crystal	symmetry	system	theory	remark	result
thallium fluoride (TlF$_{3}$)	R-3c	(01-15) slab, from the bulk band edges	ML-r²SCAN	-	ionization potential (IP) 10.47 eV
crystalline Ni3MoN4 on amorphous Al2O3	-	-	ML-r²SCAN	a learned potential made the glass; this method failed a lab check	effective metal work function 4.24 eV
IrAsS	Pbca	-	ML-r²SCAN and r²SCAN+rVV10	-	high-frequency dielectric constant ε$_{∞}$ 13.9
La$_{43.6}$O$_{38.3}$N$_{18}$ glass	-	-	ML-r²SCAN with HSE06's shift	a learned potential made the glass; this method failed a lab check	predicted Tauc band gap 2.79 eV
(Nb,Tm)O$_{x}$-inserted amorphous SiO$_{2}$/HfO$_{2}$ (inserted cations: 50% Nb, 50% Tm)	-	-	ML-r²SCAN	a learned potential made the glass; this method failed a lab check; the HfO2 is largely crystalline	V$_{th}$ shift -0.078 V
UOs2O2	I4/mmm	-	ML-r²SCAN	-	ω$_{p}$ 3.21 eV
LiMo5Mg12O30	Amm2	(001) surface	ML-r²SCAN	-	surface energy 0.62 J/m2
amorphous La49Ti36W15 oxide	-	-	ML-r²SCAN+rVV10	a learned potential made the glass	E$_{form}$ -3.41 eV atom⁻¹